# Output of a DFT surrogate for materials that may not exist (not first-principles results)

Calculations on Ba$_{2}$CuGa$_{4}$Sn$_{3}$ (P$\bar{4}$m2, tetragonal) with ML-r²SCAN yield an optical absorption per unit volume of a small spherical particle in water between 700 and 1350 nm of 4.7 μm²/μm³.